Estimated by a model fitted to DFT

* bixbyite In2O3, complex of substitutional Mo on the In sublattice and Mo replacing an In atom: estimated HSE06 binding energy (positive if they attract) (Fermi level at the host's own trapped hole's level) -3.39 eV